| compound | theory | minimum atom–atom distance between film and substrate [Å] |
|---|---|---|
| film of molybdenum phosphide (10-10) on monoclinic alumina(100) | ML-r2SCAN+rVV10 | 2.91 |
| 4H SiC(11-20) on I41/amd CaCrO4(100) | ML-r2SCAN+rVV10 | 1.62 |